Na3Ca3VS3O18 in P2/m by ML-DFT (r2SCAN) -> bulk modulus 52 GPa